Estimated by a model fitted to DFT

With estimated r2SCAN, we obtain for diffusion of interstitial N in α-quartz silicon(IV) oxide in P3221 (triply positive) a migration barrier of 1.28 eV.

With estimated HSE06, we obtain for the B-Be pair (B_Zr–Be_i) in monoclinic zirconium oxide in P21/c an E_bind for B_Zr^+1 + Be_i^+2 -> (B_Zr–Be_i)^+3 (positive = bound) of 1.1 eV.